According to ML-HSE06+SOC, Si0.71875Ge0.28125/Si0.1875Ge0.8125 on Ge(110) (remark: this method failed a lab check) has a barrier height for holes going from the first layer to the second layer of -0.30 eV.
At the ML-PBEsol level, Ti₃C₂N in P4/nmm shows a bulk modulus B0 of 281 GPa.
At the ML-r2SCAN level, ZnSb₂O₆ in P4₂/mnm (calculated at 300 K) shows a lattice thermal conductivity κl in the absence of isotopic disorder of 19.6 W/(m K).
At the ML-r2SCAN+rVV10 level, Si₆H₁₄CN₄O₇ in Cm shows a hole mass of 7.7 m_0.
According to ML-r2SCAN+rVV10, BaSe2 in I4/mcm has a formation energy per atom of -1.61 eV per atom.
At the ML-r2SCAN+rVV10 with HSE06 band edges level, monolayer WSi2N4 on TaN(100) (remark: this method failed a lab check) shows a Schottky barrier height for electrons of 0.09 eV.
At the ML-r2SCAN+U level, TbCdPtO₄ in Pnma (remark: 4f levels left out) shows a predicted VBM–CBM gap of 0.42 eV.
At the ML-r2SCAN level, Gd4VCuO in P-4m2 shows a Drude plasma energy ħΩ_p of 1.89 eV.